Estimated by a model fitted to DFT

When AlGaAs2(100) [zincblende (110)] grown on ZnO(11-20) is calculated with surrogate r2SCAN+rVV10, the W_sep is 1.33 J/m2.